# ML estimates for known or invented materials (not first-principles results)

Calculations on the (312) surface of La2Ru2Ga [Cmce] with ML-r²SCAN yield a surface energy of 1.0 J/m².